Provenance: each value below was estimated by a machine-learned model emulating the named method, and none was calculated or measured. Some random noise has been added.

Surrogate HSE | the (Ba_Ge + Mn_i) complex in zinc blende SiGe (F-43m, No. 216, compositionally ordered alloy) | Eb for neutral defects (energy cost of separating the pair) | 2.51 eV
Checked the surrogate HSE interstitial detachment energy (cost of moving the added interstitial far from the cluster, all species neutral) for a single nitrogen interstitial held at a vacancy whose nearest neighbours include two B in Si and got about 3.3 eV.
We consider lithium at an interstitial site bound to a vacancy decorated with three In on adjacent substitutional sites in diamond cubic Si (Fd-3m) (remark: all defects neutral), for which the surrogate HSE incremental interstitial binding energy is 0.7 eV.
The surrogate HSE complex binding energy for neutral pair from neutral constituents (energy released on pairing) for a N interstitial neighboring Zr incorporated on the Ge sublattice in zinc-blende Si0.5Ge0.5 (F-43m, long-range-ordered alloy) is 2.4 eV.
For the association energy for neutral defects (positive means attraction) of O on Si's site next to Y on Ge's site in zinc-blende SiGe (F-43m, an ordered alloy), surrogate HSE yields about 3.86 eV.
If surrogate HSE is used for the PSe2V complex in diamond-cubic Ge (Fd-3m), the resulting total complex binding energy (summed formation energies of the neutral constituents minus that of the neutral cluster) is 6.0 eV.
Surrogate HSE puts the attachment energy (one extra neutral interstitial joining a neutral cluster, positive if bound) for interstitial aluminum trapped by a vacancy with one Mg on neighbouring lattice sites in elemental silicon-I at 3.7 eV.
Surrogate HSE predicts the capture energy (drop in energy on adding one neutral interstitial to the neutral cluster) for the complex formed when the titanium interstitial joins the dopant-decorated vacancy Te4V in Si-I to be 0.1 eV.
With the surrogate HSE functional, the binding energy (positive if they attract) (between neutral defects) for the (Mo<sub>Si</sub> + Ta<sub>Si</sub>) complex in diamond cubic silicon works out to 3.0 eV.
Surrogate HSE incremental interstitial binding energy for a single palladium interstitial trapped by a monovacancy with four B substituted in its first shell in Ge (remark: all defects neutral): 2.72 eV.
The cluster binding energy (isolated neutral vacancy and dopants minus the neutral cluster) obtained with surrogate HSE for a vacancy whose nearest neighbours include two Be and one N in diamond cubic Si (Fd-3m) is 5.2 eV.
In this work, the complex binding energy (neutral pair from neutral constituents, > 0 is attractive) for Pd on Ge's site next to interstitial Mn in zinc-blende SiGe (F-43m, an ordered alloy) at the surrogate HSE level is 1.6 eV.
